A fitted model's guesses for possibly hypothetical materials (not simulated directly).

[ML-r2SCAN on a learned potential's paths] BaSnSi3O9 in P-6c2, Ba migration by the interstitial mechanism, charge: 2, path: the easiest: migration barrier E_m = 2.81 eV